A fitted model's guesses (not simulated directly):

Task: estimate the ML-r²SCAN result for the (11-20) surface of Ti3AlN2 [P63/mmc].
Answer: energy of nitrogen adsorption with the regularized-restored SCAN (r²SCAN) functional -2.1 eV

Q: What does an ML model of the study of adsorption in HSE06+D4 (starting from r2SCAN's structures) give for a (211)-oriented surface of cubic YPt$_{6}$ThSe$_{4}$S$_{4}$ [P23]?
A: The hydrogen adsorption energy E$_{ads}$ at the HSE06-D4 level is -0.5 eV.

Task: estimate the ML model of the study of adsorption in HSE06 (starting from r2SCAN's structures) result for a (10$\bar{1}$1)-oriented surface of trigonal Ag$_{2}$InLuO$_{4}$ [P$\bar{3}$m1].
Answer: ΔE$_{ads}$(CO) at the HSE06 level -0.7 eV

Q: What does ML-r²SCAN give for the (001) surface of Hf2Co3Pd4 [C2/m]?
A: The energy of oxygen adsorption with the regularized-restored SCAN (r²SCAN) functional is -0.8 eV.